Neither calculated nor measured, every value below is a machine-learned model's estimate of what the named method would find. Some random noise has been added.

At the ML-r2SCAN level, the separation energy per unit area (after relaxation, impurity kept on the side that minimizes the energy) for TiN(001) deposited over 3.7 Cl atoms per square nanometre on LaAlO3(11-20) (rhombohedral perovskite structure) (remark: not checked against measurements) is 0.7 J/m2.
For a system consisting of an extra vanadium atom between lattice sites at the RhSn2/Si(111) interface (remark: an idealized interface), the ML-r2SCAN energy of segregation (dopant at the optimal interface site minus dopant in the semiconductor) is -1.8 eV.
For reference, the ML-HSE06 binding energy (neutral pair relative to its separate neutral parts, positive if bound) for the nearest-neighbour configuration of the Ag-on-Si substitution and Cu at a site normally held by Si in SiGe (F-43m) is about 0.5 eV.
The ML-HSE06 binding energy (energy released when two neutral defects form a neutral pair) for one Nb atom in place of a host Si atom and Ni on the Ge sublattice in adjacent positions in the SiGe, ordered as zinc blende (the real alloy is random) lattice is about 1.81 eV.
Estimated relaxed separation work for an interface holding F at 0.67 monolayer coverage between Sn(100) and CoSi2(111) (fluorite structure) (remark: not checked against measurements) (ML-r2SCAN): about 0.1 J/m2.
Checked the ML-HSE06 pair dissociation energy (energy needed to split the neutral pair into isolated neutral defects) for the O monovacancy in the first coordination shell of a vacant Hf site in hafnon, HfSiO4 and got 7.2 eV.
Estimated best-site segregation energy (interface minus semiconductor interior) for Se at a site normally held by Si at the interface that Si(001) forms with Er (hcp) (remark: an idealized interface) (ML-r2SCAN): -4.36 eV.
System: interstitial Zn adjacent to a single Zn interstitial in Ge; functional: ML-HSE06; pair dissociation energy (energy needed to split the neutral pair into isolated neutral defects): 1.4 eV.
Here the pair binding strength (energy by which the neutral pair lies below its separate neutral constituents) for bixbyite Sc2O3 with substitutional Ni on the Sc site sitting right next to the O monovacancy is given by ML-HSE06 as 2.0 eV.
Q: What is the ML-HSE06 attachment energy (one extra neutral interstitial joining a neutral cluster, positive if bound) for a vacant site bordered by two N in substitutional positions in Ge (Fd-3m) with interstitial vanadium attached? A: about 4.1 eV.
